ML-r²SCAN gives a Si dopant on a Zr site in polar orthorhombic zirconia (remark: further charges may be stable) a (+/0) CTL above the VBM of 1.0 eV.
ML-r2SCAN+rVV10 with HSE06 band edges predicts that F-43m BN(110) on P21/m PbTi3O7(001) has a valence band step from PbTi3O7 to BN of 0.2 eV.